# Approximate values from a learned model (not calculations)

ML-r2SCAN+rVV10 run on Mo₃Ga(100) (Pm-3n) on a RbYS₂(11-20) (R-3m) substrate (remark: this method failed a lab check) finished: W_sep = 1.42 J m⁻²
ML-HSE06 run on tetragonal As₂Ga₄GeSe(001) slab (I-42m, #121), from the bulk band edges finished: ionisation energy = 4.99 eV
ML-r²SCAN run on a-La₆₇Mg₂₈Fe₅ (remark: a learned potential made the glass) finished: formation energy per atom (E_form) = 0.05 eV atom⁻¹
ML-HSE06 with spin–orbit coupling run on interface of AlAs₁₋ₓPₓ (x = 0.125) with Al₀.₆₈₇₅Ga₀.₃₁₂₅As₀.₅₆₂₅P₀.₄₃₇₅ grown on InP(001) (remark: this method failed a lab check) finished: band offset CBM(second layer) − CBM(first layer) = -0.03 eV